Machine-learning estimates, not calculations

{"formula": "BaAu2P4(001) [Fddd] with a ScN(100) [Fm-3m] overlayer", "xc": "surrogate r²SCAN+rVV10", "W_sep [J/m2]": 1}
{"formula": "MgAu(110) [Pm-3m] with a Ti(10-11) [P6_3/mmc] overlayer", "xc": "surrogate r²SCAN+rVV10", "W_sep [J/m2]": 2.92}
{"formula": "V2O5(001) [P2_1/m] with a Pt2Ge3(100) [Pnma] overlayer", "xc": "surrogate r²SCAN+rVV10", "remark": "this method failed a lab check: work of separation", "W_sep [J/m2]": 1.66}
{"formula": "R-3m Bi(01-12) on P-3m1 La2O3(0001)", "xc": "surrogate r²SCAN+rVV10", "remark": "this method failed a lab check: work of separation", "W_sep [J/m2]": 0.41}
{"formula": "Ag2O(110) [Pn-3m] with a RuB2(110) [Pmmn] overlayer", "xc": "surrogate r²SCAN+rVV10", "remark": "this method failed a lab check: work of separation", "W_sep [J/m2]": 3.12}
{"formula": "Ag5SbS4(110) [Cmc2_1] with a TiSi2(010) [Fddd] overlayer", "xc": "surrogate r²SCAN+rVV10", "remark": "this method failed a lab check: work of separation", "W_sep [J/m2]": 1.64}
{"formula": "MoN(11-20) [P6_3mc] with a Ti(10-11) [P6_3/mmc] overlayer", "xc": "surrogate r²SCAN+rVV10", "W_sep [J/m2]": 5.27}
{"formula": "BaMg2Bi2(0001) [P-3m1] with a Mg3Sb2(01-11) [P-3m1] overlayer", "xc": "surrogate r²SCAN+rVV10", "W_sep [J/m2]": 0.59}
{"formula": "ScRh3(100) [Pm-3m] with a Ru5Si3(010) [Pbam] overlayer", "xc": "surrogate r²SCAN+rVV10", "W_sep [J/m2]": 4.35}
{"formula": "SrSe(100) [Fm-3m] with a ThGe(100) [Fm-3m] overlayer", "xc": "surrogate r²SCAN+rVV10", "remark": "this method failed a lab check: work of separation", "W_sep [J/m2]": 1.33}
{"formula": "Na2O(110) [Fm-3m] with a Zr5Si3(10-10) [P6_3/mcm] overlayer", "xc": "surrogate r²SCAN+rVV10", "remark": "this method failed a lab check: work of separation", "W_sep [J/m2]": 2.19}
{"formula": "CaSnO3(100) [Pnma] with a BiAlO3(11-20) [R3c] overlayer", "xc": "surrogate r²SCAN+rVV10", "W_sep [J/m2]": 2.96}
{"formula": "KMgH3(110) [Pm-3m] with a ZrGeTe4(010) [Cmc2_1] overlayer", "xc": "surrogate r²SCAN+rVV10", "W_sep [J/m2]": 0.5}
{"formula": "SrCu2O2(101) [I4_1/amd] with a Pd(100) [Fm-3m] overlayer", "xc": "surrogate r²SCAN+rVV10", "remark": "this method failed a lab check: work of separation", "W_sep [J/m2]": 1.42}
{"formula": "Fd-3m YNi2(110) on I4/mmm NbGa3(101)", "xc": "surrogate r²SCAN+rVV10", "W_sep [J/m2]": 3.7}
{"formula": "Zr(0001) [P6_3/mmc] with a Cu6Sn5(110) [C2/c] overlayer", "xc": "surrogate r²SCAN+rVV10", "W_sep [J/m2]": 3}
{"formula": "Be(0001) [P6_3/mmc] with a WSi2(101) [I4/mmm] overlayer", "xc": "surrogate r²SCAN+rVV10", "W_sep [J/m2]": 2.7}
{"formula": "GaAs(110) [F-43m] with a PrMg(100) [Pm-3m] overlayer", "xc": "surrogate r²SCAN+rVV10", "remark": "this method failed a lab check: work of separation", "W_sep [J/m2]": 2.11}
{"formula": "ScAuSn(110) [F-43m] with a ThN(111) [Fm-3m] overlayer", "xc": "surrogate r²SCAN+rVV10", "remark": "this method failed a lab check: work of separation", "W_sep [J/m2]": 2.71}
{"formula": "Pm-3m FeRh(110) on P4/mmm Sr2Nb5O9(001)", "xc": "surrogate r²SCAN+rVV10", "W_sep [J/m2]": 2.06}
{"formula": "KLaO2(10-14) [R-3m] with a TiW(110) [Fd-3m] [bcc (110)] overlayer", "xc": "surrogate r²SCAN+rVV10", "remark": "this method failed a lab check: work of separation", "W_sep [J/m2]": 1.17}
{"formula": "I4/mmm In(101) on I4/mcm Ta2Si(101)", "xc": "surrogate r²SCAN+rVV10", "W_sep [J/m2]": 2.37}
{"formula": "YSi2(11-20) [P6/mmm] with a VB2(10-12) [P6/mmm] overlayer", "xc": "surrogate r²SCAN+rVV10", "W_sep [J/m2]": 2.61}
{"formula": "Pm-3m Mg3NF3(100) on P-3m1 Ag2BaS2(10-11)", "xc": "surrogate r²SCAN+rVV10", "W_sep [J/m2]": 0.85}
{"formula": "BaPdS2(110) [Cmcm] with an AgCoO2(10-10) [P6_3/mmc] overlayer", "xc": "surrogate r²SCAN+rVV10", "W_sep [J/m2]": 0.83}
{"formula": "P42/mmc PtS(100) on R-3m RbHoS2(0001)", "xc": "surrogate r²SCAN+rVV10", "W_sep [J/m2]": 0.74}
{"formula": "CuTe(001) [Pmmn] with a Nb5Si3(101) [I4/mcm] overlayer", "xc": "surrogate r²SCAN+rVV10", "W_sep [J/m2]": 1.53}
{"formula": "K(110) on ZnO(10−10) (wurtzite structure)", "xc": "surrogate r²SCAN+rVV10", "remark": "this method failed a lab check: a work of adhesion's change between two substrates", "W_sep [J/m2]": 0.78}
{"formula": "Au(111) in contact with Sr2TiO4(001)", "xc": "surrogate r²SCAN+rVV10", "remark": "this method failed a lab check: a work of adhesion's change between two substrates", "W_sep [J/m2]": 0.81}
{"formula": "Ta(110) on MgTiO3(0001) (ilmenite structure)", "xc": "surrogate r²SCAN+rVV10", "remark": "this method failed a lab check: a work of adhesion's change between two substrates", "W_sep [J/m2]": 1.85}
{"formula": "Cmcm TaB(010) on I4/mmm KrF2(101)", "xc": "surrogate r²SCAN+rVV10", "remark": "this method failed a lab check: work of separation", "W_sep [J/m2]": 6.32}
{"formula": "SrH2(001) [Pnma] with a ZrTe(10-10) [P-6m2] overlayer", "xc": "surrogate r²SCAN+rVV10", "remark": "this method failed a lab check: work of separation", "W_sep [J/m2]": 0.41}